Q: What does ML-DFT-r2SCAN give for largely disordered VRu/a-Al2O3, interfacial oxygen 7 nm⁻² (remark: a learned potential made the glass)?
A: The work of separation with slabs frozen at the interface geometry is 2.20 J/m².

Q: What does ML-DFT-r2SCAN give for La8Si4Pd4Se3O21 in Pca21?
A: The effective mass of electrons is 1.62 mₑ.

Q: What does ML-r2SCAN with HSE06 band edges give for a TiPt3/BP(001) stack (remark: this method failed a lab check)?
A: The ΦBn is 1.23 eV.

Q: What does ML-r2SCAN+rVV10 give for a film of cubic MgO(100) on tetragonal PbTiO3(100) (remark: this method failed a lab check)?
A: The interfacial work of separation is 1.94 J/m².

Q: What does ML-r2SCAN+rVV10 give for CdSi5As2(011) in P1 (from the bulk band edges)?
A: The ionization energy is 4.81 eV.

Q: What does ML-HSE06 with spin–orbit coupling give for Al0.125Ga0.875Sb/Al0.9375Ga0.0625As0.0625Sb0.9375 on In0.75Al0.25As(001) (remark: this method failed a lab check)?
A: The VBM of the first layer relative to the second layer is 0.41 eV.

Task: estimate the ML-DFT-r2SCAN result for amorphous SiO2/HfO2 with an oxide layer of 50% Nb and 50% Ta (remark: a learned potential made the glass; this method failed a lab check; the HfO2 is largely crystalline).
Answer: threshold-voltage change (ΔVTH) -0.224 V

Q: What does ML-r2SCAN+rVV10 with HSE06 band edges give for the interface between AgMg(110) and rutile-structured SiO2(100)?
A: The ΦBn is 1.81 eV.

Q: What does ML-r2SCAN+rVV10 with HSE06 band edges give for monolayer PbI2 in contact with TiTe2 (remark: this method failed a lab check)?
A: The ΦBn is 0.78 eV.

Q: What does ML-DFT-r2SCAN give for VFeSb in C2/m?
A: The mean linear CTE at 300 K is 14.0 ppm/K.

Q: What does ML-r2SCAN+rVV10 give for Zn2TeSe(112) in P-4m2 (from the bulk band edges)?
A: The ionization energy is 5.54 eV.

Q: What does ML-r2SCAN+rVV10 give for amorphous As10Te74S10Se6 (remark: a learned potential made the glass)?
A: The Young's modulus (Y) is 18.3 GPa.

Task: estimate the ML-DFT-r2SCAN result for ZnGa2SnP4 in P-42m.
Answer: rigidity modulus 51 GPa

Task: estimate the ML-DFT-r2SCAN result for Zr2Ti4Co5 in P4/mbm.
Answer: unscreened plasma frequency ωp from the r²SCAN functional 2.65 eV

Q: What does an ML model of the study of a defect (r2SCAN, against HSE06's band edges) give for a Re-on-Ta substitution in Zn4Ta2O9 in P-3c1 (remark: further charges may be stable)?
A: The formation energy of the defect with the Fermi level at mid-gap, under growth conditions that favour it is 0.20 eV.

Task: estimate the ML-DFT-r2SCAN result for amorphous Nb59Si41 (remark: a learned potential made the glass).
Answer: formation energy -0.41 eV/atom

Task: estimate the ML-r2SCAN with HSE06's shift result for glassy SiO2-SrO-La2O3 (molar ratio 76.9:20.5:2.6) (remark: a learned potential made the glass; this method failed a lab check).
Answer: predicted Tauc-plot optical bandgap 6.59 eV

Q: What does ML-DFT-r2SCAN give for Ta2Pd7W14N22 in Cmmm?
A: The bulk modulus is 315 GPa.

Q: What does ML-DFT-r2SCAN give for largely disordered LuPt/a-SiO2 (remark: a learned potential made the glass; this method failed a lab check)?
A: The gate electrode EWF is 3.40 eV.

Task: estimate the ML-DFT-HSE06 result for Cd5Se4S in Imm2.
Answer: high-frequency dielectric constant 5.88

Task: estimate the ML-DFT-r2SCAN result for SmAsO in Pnma (remark: 4f levels left out).
Answer: predicted band gap Eg 0.00 eV

Task: estimate the ML-r2SCAN+rVV10 result for Y4SiPt2Se2S2 in P-6.
Answer: plasma energy 2.46 eV

Task: estimate the ML-r2SCAN+rVV10 result for Cs2BeCd2Br8 in P-1.
Answer: rigidity modulus 5.6 GPa

Task: estimate the ML-DFT-r2SCAN result for paired In-on-Ge and Ge-on-In antisites in SrGeIn in Pnma (charge: 0).
Answer: energy cost of swapping two nearby atoms 0.48 eV